ML-HSE06 gives Li2Ag3TcO6 (C2/m) a static ε_r of 21.1.
ML-r2SCAN+U, with HSE06's ε∞ gives LaBCuTiO₆ (P2₁/m, monoclinic) a static ε_r of 20.3.
ML-r2SCAN gives SrAl2ThO6 (R32) a static ε_r of 24.7.
ML-r2SCAN predicts that BeGa2SiN4 (I-42m) has a static ε_r of 9.3.
ML-r2SCAN, with HSE06's ε∞ gives YV2SbO8 (I41/a) a static ε_r of 29.4.
ML-r2SCAN and r2SCAN+rVV10 gives C₂H₂O₄Ca (I-4, tetragonal) a static ε_r of 5.82.
ML-r2SCAN gives La₃LuSc₃RhO₁₂ (P-1, triclinic) a static ε_r of 24.4.
ML-r2SCAN gives Ra₂Zn₂O₂SeS (P3m1, trigonal) a static ε_r of 12.1.
ML-r2SCAN gives LaGdHf₂Zr₂F₂₂ (P1, triclinic) a static ε_r of 7.9.
ML-r2SCAN predicts that KAu3GeS4 (P-1) has a static ε_r of 9.4.
ML-r2SCAN+U and HSE06 predicts that RbAg₂FeV₂O₈ (P-3, trigonal) has a static ε_r of 12.3.
ML-r2SCAN gives Na₂Zn(NH₂)₄ (P-1, triclinic) a static ε_r of 5.33.
ML-r2SCAN predicts that Mg₂Sb₂O₇ (Imma, orthorhombic) has a static ε_r of 15.7.
ML-HSE06 predicts that Lu2Sc2GaIn3O12 (P-1) has a static ε_r of 17.6.
ML-r2SCAN and r2SCAN+rVV10 gives K₂Zn₃Ge₂S₈ (C2, monoclinic) a static ε_r of 8.4.
ML-r2SCAN gives TaSi2PN2O6 (P1) a static ε_r of 7.3.
ML-r2SCAN predicts that K2Ta4O11 (R-3c) has a static ε_r of 43.1.
ML-PBEsol+U predicts that SnTa₃(PO₄)₆ (R3, rhombohedral) has a static ε_r of 10.0.
ML-r2SCAN predicts that Zn₄SnGeP₈ (P6₃mc, hexagonal) has a static ε_r of 14.9.
ML-r2SCAN+U+rVV10 and HSE06 predicts that Lu₁₆Ti₇Mn₇NiO₄₆ (P2₁/c, monoclinic) has a static ε_r of 20.0.
ML-r2SCAN predicts that LaS2 (Pnma) has a static ε_r of 18.2.
ML-r2SCANh predicts that Sr4Li3P3O5 (P1) has a static ε_r of 12.9.
ML-HSEsol gives VBe₁₆Sn₇Ge₈As₃₂ (P-4, tetragonal) a static ε_r of 12.2.
ML-r2SCAN gives Gd12Ga4O23 (Pm) a static ε_r of 18.0.